Rough figures, taken from calculations and perturbed at random

A pair made of aluminum-site germanium and oxygen-site chlorine in alpha-aluminum oxide (space group R$\bar{3}$c) was studied in approximate HSE06 hybrid DFT, where its charge-state transition level (-1/-2) referenced to the VBM equals 6.83 eV.

Within approximate HSE06 hybrid DFT, a pair made of gallium-site tin and gallium-site lithium in monoclinic gallium(III) oxide is found to have a binding energy of the complex (energy released on pairing) for (Li$_\text{Ga}$–Sn$_\text{Ga}$) (q = +2) from Li$_\text{Ga}$ (q = +1) + Sn$_\text{Ga}$ (q = +1) of -0.37 eV.

Within approximate HSE06 hybrid DFT, a pair made of silicon-site vanadium and silicon-site magnesium in 4H-silicon carbide is found to have a charge-state transition level (+1/0) referenced to the VBM of 0.72 eV.

A pair made of aluminum-site lithium and aluminum-site beryllium in aluminum nitride was studied in approximate HSE06 hybrid DFT, where its binding energy of the complex (energy released on pairing) for (Be$_\text{Al}$–Li$_\text{Al}$) (q = -2) from Be$_\text{Al}$ (q = -1) + Li$_\text{Al}$ (q = -1) equals -0.22 eV.

Within approximate HSE06 hybrid DFT, a pair made of hafnium-site tungsten and zirconium-site lanthanum in ordered Hf$_{0.5}$Zr$_{0.5}$O$_{2}$ (space group Pc) (alloy with ordered site occupancy) (remark: some electrons of La_Zr–W_Hf(-5) may be the host's own; La_Zr–W_Hf(-5) may not be converged; some electrons of W_Hf(-4) may be the host's own) is found to have a binding energy of the complex (energy released on pairing) for (La$_\text{Zr}$–W$_\text{Hf}$) (q = -5) from La$_\text{Zr}$ (q = -1) + W$_\text{Hf}$ (q = -4) of -0.18 eV.

Within approximate HSE06 hybrid DFT, a pair made of gallium-site iron and nitrogen-site fluorine in gallium(III) nitride is found to have a binding energy of the complex (energy released on pairing) for neutral defects of 0.86 eV.

Mg on C's site next to S on C's site in C (space group Fd-3m) was studied in approximate HSE06 hybrid DFT, where its charge-state transition level (+2/+1) referenced to the VBM equals 0.27 eV.

Within approximate HSE06 hybrid DFT, a pair made of hafnium-site zirconium and hafnium-site lanthanum in monoclinic hafnia (remark: the host may rearrange around La_Hf(+1)) is found to have a binding energy of the complex (energy released on pairing) for (La$_\text{Hf}$–Zr$_\text{Hf}$) (q = +1) from La$_\text{Hf}$ (q = +1) + Zr$_\text{Hf}$ (q = 0) of -0.3 eV.

A pair made of silicon-site phosphorus and oxygen-site fluorine in alpha-quartz silicon dioxide was studied in approximate HSE06 hybrid DFT (remark: F_O–P_Si(+2) may not be converged), where its charge-state transition level (+2/0) referenced to the VBM equals 3.16 eV.

A pair made of fluorine in an interstitial position and indium-site tin in IGZO (space group P2/m) (alloy with ordered site occupancy) was studied in approximate HSE06 hybrid DFT (remark: Sn_In–F_i(0) is lower with its parts further apart; Sn_In–F_i can rearrange into a lower defect; F_i can rearrange into a lower defect), where its binding energy of the complex (energy released on pairing) for n-type limit, E$_{F}$ = E$_{c}$ equals 0.12 eV.

Within approximate HSE06 hybrid DFT, a pair made of zirconium-site strontium and oxygen-site carbon in m-zirconium dioxide is found to have a charge-state transition level (-2/-4) referenced to the VBM of 4.47 eV.

Interstitial gallium diffusion in indium(III) oxide (space group Ia$\bar{3}$) (bixbyite, charge state +3) was studied in approximate HSE06 hybrid DFT, where its E$_{mig}$ for 3D diffusion equals 1.27 eV.